Surrogate-model predictions

When the hexagonal Ti2GaC (10-10)/orthorhombic NiSi (001) interface is calculated with surrogate r²SCAN+rVV10, the work of separation W_sep is 2.59 J m-2. When the rhombohedral Ba2BiSbO6 (11-20)/orthorhombic Sr3P4 (100) interface is calculated with surrogate r²SCAN+rVV10, the work of separation W_sep is 1.15 J m-2. When the tetragonal La2BiO2 (101)/TaN (10-10) [P-62m] interface is calculated with surrogate r²SCAN+rVV10, the work of separation W_sep is 2.24 J m-2. We ran surrogate r²SCAN+rVV10 on the tetragonal Ba3TiS5 (001)/cubic GaSb (100) interface and found that its work of separation W_sep is 0.9 J m-2. When the tetragonal Pt3Ge (101)/cubic YPt2 (111) interface is calculated with surrogate r²SCAN+rVV10, the work of separation W_sep is 4.17 J m-2. We ran surrogate r²SCAN+rVV10 on the hexagonal Dy (0001)/orthorhombic MoGe2 (001) interface and found that its work of separation W_sep is 3.65 J m-2. We ran surrogate r²SCAN+rVV10 on the cubic YH2 (110)/orthorhombic Gd3GaO6 (110) interface (remark: this method failed a lab check: work of separation) and found that its work of separation W_sep is 1.71 J m-2. We ran surrogate r²SCAN+rVV10 on the tetragonal Pd4S (100)/orthorhombic NaAlF4 (010) interface (remark: this method failed a lab check: work of separation) and found that its work of separation W_sep is 0.52 J m-2.